Note: every value here is a machine-learned estimate of the named method's result; none was calculated or measured. Some random noise has been added.

Turning to the Cu-Ta pair (Cu_i–Ta_Sn) in α-SnO (P4/nmm), the ML-predicted DFT-HSE06 binding energy E_b for neutral pair from neutral constituents (positive means attraction) amounts to about 1.23 eV.
Here the pair binding energy (neutral defects, positive = bound) for the Pt_Hf–Te_O pair in ordered Hf0.5Zr0.5O2 (Pc, ordered arrangement of the alloy atoms) is given by ML-predicted DFT-HSE06 as 1.78 eV.
The binding energy E<sub>b</sub> (energy released on pairing) for neutral pair from neutral constituents for Nb on B's site next to interstitial Cl in BN (F-43m), according to ML-predicted DFT-HSE06, is 3.9 eV.
Within the ML-predicted DFT-HSE06 approximation, the binding energy (neutral pair from neutral constituents, positive if bound) for the Ru-C pair (Ru_Sn–C_i) in rutile tin dioxide takes the value 2.2 eV.
Going by ML-predicted DFT-HSE06, the complex binding energy (isolated defects minus complex) for neutral defects for interstitial Al next to interstitial Cl in hexagonal La2O3 (P-3m1) should be 4.6 eV.
[ML-predicted DFT-HSE06] The binding energy Eb (isolated defects minus complex) for neutral pair from neutral constituents for Br on As's site next to interstitial Fe in zinc-blende AlAs is about 0.4 eV.
In ML-predicted DFT-HSE06, the E$_{bind}$ (neutral defects, positive = bound) associated with As on O's site next to interstitial Ta in rutile GeO2 (P42/mnm) is 2.5 eV.
